Machine-learning estimates, not calculations

| formula | functional | work of separation W_sep [J/m²] |
|---|---|---|
| Pm-3m HoRh(111) on Pm-3m YbIn(110) | estimated r²SCAN+rVV10 | 2.6 |